Approximate values from a learned model (not simulated directly).

Calculations on the InSe monolayer/CoSi2(110) interface with ML-r²SCAN+rVV10 yield an unrelaxed interfacial cleavage energy of 0.61 J m-2.

With ML-DFT-r2SCAN, we obtain for the (001) surface of AgMoO2(PO4) (space group P21/c) (from the bulk band edges) an ionization potential of 7.48 eV.

With ML-DFT-HSE06, we obtain for YAgTi2O6 (space group Pmn21) an estimated electronic band gap of 3.30 eV.

With ML-DFT-r2SCAN, we obtain for In7Y3 (space group #65) a formation energy of -0.54 eV per atom.

With ML-DFT-r2SCAN, we obtain for a dilute Si solute in As (space group Im-3m) a solution energy referenced to the solute's elemental chemical potential of 0.07 eV.

With ML-r²SCAN+U, we obtain for a neutral chromium vacancy defect in Cr4La3SrO12 (space group #8) (Cr-rich limit) a ΔE_f of 5.94 eV.

With ML-DFT-r2SCAN, we obtain for ScCu3Zn4O9 (space group #223) (remark: without LO-TO splitting) a top zone-centre optical mode of 667 cm-1.

Calculations on the NaSb0.75Ta0.25O3/Ba0.5Ca0.5Sn0.75Ti0.25O3 heterojunction, strained to PbTiO3 (001) with an ML model of a dielectric-dependent hybrid + spin-orbit coupling (remark: this method failed a lab check) yield a VBO (NaTa0.25Sb0.75O3 relative to Ba0.5Ca0.5Sn0.75Ti0.25O3) of -0.19 eV.

Calculations on Y5Pd2Bi (space group P4/mmm) with ML-r²SCAN+rVV10 yield a formation energy of -0.68 eV per atom.

Calculations on the (010) surface plane of AuTi3O (space group #3) with ML-DFT-r2SCAN yield a r²SCAN adsorption energy of H of -1.07 eV.

Calculations on amorphous As53Ge17Te30 with ML-r²SCAN with HSE06's shift (remark: a learned potential made the glass; this method failed a lab check) yield an estimated band gap energy by the Tauc method of 0.66 eV.

Calculations on C5AsCl5 (space group #7) with ML-r²SCAN+rVV10 yield a hole mass of 6.5 m_e.

With ML-r²SCAN+rVV10 with HSE06 band edges, we obtain for rhombohedral Ba3As2O8(0001) on tetragonal BaTiO3(100) a VBO (Ba3As2O8 relative to BaTiO3) of -0.86 eV.

With ML-DFT-r2SCAN, we obtain for amorphous 53.5ZnO–16.3In2O3–16.3SiO2–14SnO2 (mol%) (remark: a learned potential made the glass) a static dielectric constant ε_0 of 13.0.

With ML-DFT-r2SCAN, we obtain for a neutral Nb vacancy in Ni2ScNbO6 (space group R3) (Nb-rich) a ΔE_f of 14.21 eV.

Calculations on cubic KCl(110) covered by cubic YPtSb(110) with ML-r²SCAN+rVV10 (remark: this method failed a lab check) yield a work of interfacial separation of 0.66 J m-2.

With ML-r²SCAN with HSE06 band edges, we obtain for a substitutional arsenic impurity at the fluorine site in BiB2O4F (space group #145) (remark: further charges may be stable) an E(0/1-) - E_VBM of 3.09 eV.

With ML-r²SCAN+rVV10, we obtain for the (221) surface plane of NiY3O (space group #221) a surface energy per unit area of 1.30 J m-2.

With ML-DFT-r2SCAN, we obtain for TiAg6TeMo2O14 (space group #58) a formation energy of -1.33 eV per atom.

Calculations on amorphous Sn69N31 with ML-DFT-r2SCAN (remark: a learned potential made the glass; the modulus is about 15% above a fully relaxed glass's) yield a modulus of elasticity in tension of 51.4 GPa.

Calculations on Ta16AgLi15O48 (space group #2) with ML-DFT-r2SCAN yield a shear modulus of 72 GPa.

With ML-r²SCAN+rVV10, we obtain for CaCl2·4H2O (space group P-1) a formation energy of -1.44 eV per atom.

Calculations on the (0001) surface plane of Y6La2GeS7 (space group #194) with ML-DFT-r2SCAN yield a surface energy per unit area of 1.15 J m-2.

Calculations on Ba2As2O7·2H2O (space group #14) with ML-DFT-HSE06 yield an estimated electronic band gap of 6.01 eV.

Calculations on Ni6Cu3Ca4Sr2B2N4 (space group #147) with ML-DFT-r2SCAN yield a shear modulus of 44.7 GPa.

Calculations on monolayer HfSe2 on Ir(100) with ML-r²SCAN+rVV10 yield an unrelaxed interfacial cleavage energy of 1.54 J m-2.

With ML-DFT-r2SCAN, we obtain for Rh4Pd9Sn4La2 (space group #187) an estimated electronic band gap of 0.00 eV.

With ML-r²SCAN+U, we obtain for CoYF6 (space group #5) a hole mass of 16.7 m_e.

Calculations on cubic BeS(110) on rhombohedral RbHoSe2(11-20), fit 2 with ML-r²SCAN+rVV10 with HSE06 band edges (remark: 4f levels left out) yield a VBO (BeS relative to RbHoSe2) of -1.19 eV.

With ML-DFT-r2SCAN, we obtain for amorphous 63.2TiO2–14.9In2O3–21.8WO3 (mol%) (remark: a learned potential made the glass) a static dielectric constant ε_0 of 21.7.

With ML-r²SCAN+rVV10, we obtain for Ga2MgSe2Te2 (space group #166) (for T = 300 K) a phonon thermal conductivity of the isotopically pure crystal of 7.2 W m⁻¹ K⁻¹.

Calculations on amorphous 88.9SiO2–8.9P2O5–2.2Al2O3 (mol%) with ML-r²SCAN with HSE06's shift (remark: a learned potential made the glass; this method failed a lab check) yield an estimated band gap energy by the Tauc method of 7.78 eV.